A fitted model's guesses for possibly hypothetical materials

crystalline RuV/amorphous HfSiO<sub>4</sub> interface by ML-r2SCAN meta-GGA (remark: a learned potential made the glass; this method failed a lab check) -> effective work function 4.45 eV
LaV/amorphous ZrO<sub>2</sub> interface, with 7 interfacial O atoms per nm² by ML-r2SCAN meta-GGA (remark: a learned potential made the glass; this method failed a lab check) -> effective work function 3.49 eV
largely disordered Ag<sub>3</sub>Ti/amorphous HfO<sub>2</sub> interface by ML-r2SCAN meta-GGA (remark: a learned potential made the glass; this method failed a lab check) -> effective work function 3.83 eV
CaCd on amorphous Al2O3 with 4.5 O/nm² between them by ML-r2SCAN meta-GGA (remark: a learned potential made the glass; this method failed a lab check) -> effective work function 3.57 eV
CoTc on amorphous Al2O3 by ML-r2SCAN meta-GGA (remark: a learned potential made the glass; this method failed a lab check) -> effective work function 4.35 eV
crystalline WN/amorphous ZrO<sub>2</sub> interface, with 4.5 interfacial O atoms per nm² by ML-r2SCAN meta-GGA (remark: a learned potential made the glass; this method failed a lab check) -> effective work function 4.56 eV
crystalline WTaN2 on amorphous ZrO2 with 7 O/nm² between them by ML-r2SCAN meta-GGA (remark: a learned potential made the glass; this method failed a lab check) -> effective work function 4.86 eV
crystalline MoAuN<sub>2</sub>/amorphous HfO<sub>2</sub> interface by ML-r2SCAN meta-GGA (remark: a learned potential made the glass; this method failed a lab check) -> effective work function 4.45 eV
IrTc/amorphous ZrO<sub>2</sub> interface by ML-r2SCAN meta-GGA (remark: a learned potential made the glass; this method failed a lab check) -> effective work function 4.51 eV
crystalline PdRe/amorphous HfO<sub>2</sub> interface by ML-r2SCAN meta-GGA (remark: a learned potential made the glass; this method failed a lab check) -> effective work function 4.57 eV
crystalline Nb<sub>3</sub>HfC<sub>4</sub>/amorphous Al<sub>2</sub>O<sub>3</sub> interface, with 4.5 interfacial O atoms per nm² by ML-r2SCAN meta-GGA (remark: a learned potential made the glass; this method failed a lab check) -> effective work function 4.06 eV
MoAl/amorphous SiO<sub>2</sub> interface by ML-r2SCAN meta-GGA (remark: a learned potential made the glass; this method failed a lab check) -> effective work function 4.01 eV